Estimates for ideal, clean interfaces

- Au(001) on NiGe(111) (MnP structure): estimated r²SCAN+rVV10 (remark: this method has passed no lab check, and failed one on pairs that react) separation work 2.35 J/m²